Q: What does ML-r2SCAN+rVV10 give for the Pt (111)/Ti-terminated 211 MAX-structured Ti2AlN (0001) interface (remark: this method failed a lab check)?
A: The work of separation (WoS) is 6.29 J m-2.

Q: What does ML-r2SCAN+rVV10 with HSE06 band edges give for the Au (100)/ML HfSe2 junction (remark: this method failed a lab check)?
A: The n-SBH is 0.27 eV.

Q: What does ML-HSE06 hybrid DFT give for TiAg2GeO5 in Cmc21?
A: The optical dielectric constant is 4.56.

Q: What does ML-r2SCAN+rVV10 give for cubic TaC (100) on top of rhombohedral PdCoO2 (01-12), fit 2 (remark: this method failed a lab check)?
A: The work of interfacial separation is 1.95 J m-2.

Task: estimate the ML-r2SCAN+rVV10 result for monolayer Bi2Se3 on Au(100).
Answer: unrelaxed interfacial cleavage energy 0.76 J m-2

Task: estimate the ML-r2SCAN meta-GGA result for MnCoRuAl in F-43m.
Answer: shear elastic modulus 113 GPa

Q: What does ML-r2SCAN+rVV10 give for ZrSr2Te4 in Pbam?
A: The electron effective mass is 0.62 m₀.

Task: estimate the ML-r2SCAN+rVV10 result for a-Si–Mg–La–Ba–O–N (24.2 at.% Si, 8.9 at.% Mg, 5.1 at.% La, 4.3 at.% Ba, 33.9 at.% O and 23.6 at.% N) (remark: a learned potential made the glass).
Answer: density (d) 3.79 g/cm3

Q: What does ML-r2SCAN meta-GGA give for ZnSbF5 (001) in C2/c?
A: The surface formation energy is 0.22 J m-2.

Task: estimate the ML-HSE06+SOC result for the Ga0.75In0.25N/Ga0.375Al0.625N interface on ZnO(0001) (remark: this method failed a lab check).
Answer: hole barrier from the first layer into the second layer 0.50 eV

Q: What does ML-DFT (PBEsol) give for NiCoAs in P4/nmm?
A: The K0 is 204 GPa.

Q: What does ML-r2SCAN with HSE06 band edges give for Al incorporated on the Zn sublattice (Al_{Zn}) in ZnRb2H4 in Pnma (remark: further charges may be stable)?
A: The (-1/0) defect level above the top of the valence band is 4.31 eV.

Q: What does ML-r2SCAN meta-GGA give for a RhNi electrode on HfO2 (remark: a learned potential made the glass)?
A: The work of separation with slabs frozen at the interface geometry is 1.93 J m-2.

Q: What does ML-r2SCAN+rVV10 give for Sc2SiS in I41/amd (remark: without LO-TO splitting)?
A: The highest optical phonon frequency at Γ is 359 cm^-1.

Q: What does ML-HSE06 on a learned potential's paths give for Al vacancy migration in AlAs2 in P21/c (path: the easiest)?
A: The migration barrier is 1.32 eV.

Task: estimate the ML-r2SCAN meta-GGA result for a crystalline HfC electrode on Al2O3, with 2 O/nm² at the interface (remark: a learned potential made the glass).
Answer: work of separation with slabs frozen at the interface geometry 2.83 J m-2

Q: What does ML-HSE06 hybrid DFT give for Sn incorporated on the In sublattice (Sn_{In}) in TiIn2O5 in Pnma (remark: further charges may be stable)?
A: The (0/+1) defect level above the top of the valence band is 3.66 eV.

Q: What does ML-DFT (PBEsol) give for the (001) surface of Sc3TiSb4W2S8 in I-42m?
A: The WF is 4.92 eV.

Q: What does ML-r2SCAN+rVV10 give for MgInAlTe2Se2 in P1 (at 300 K)?
A: The lattice thermal conductivity κ_pure of isotopically pure material is 4.7 W/(m K).

Q: What does ML-r2SCAN meta-GGA give for a Ta3Ca electrode on Al2O3, with 2 O/nm² at the interface (remark: a learned potential made the glass; this method failed a lab check)?
A: The effective work function is 3.29 eV.

Task: estimate the ML-r2SCAN+rVV10 with HSE06 band edges result for Pnma Sb2S3(100) on R-3m SnSb2Te4(0001).
Answer: hole barrier from the film into the substrate -0.99 eV

Task: estimate the ML-DFT (PBEsol) result for CeO2Ca2N (112) in I4/mmm.
Answer: WF 2.33 eV

Task: estimate the ML-r2SCAN+rVV10 result for C3H6NO5PZn (110) in P21/c (from the bulk band edges).
Answer: valence band maximum below the vacuum level 7.05 eV

Q: What does ML-HSE06 hybrid DFT give for Ga2CoTeO8 in Cmmm?
A: The estimated energy band gap is 1.92 eV.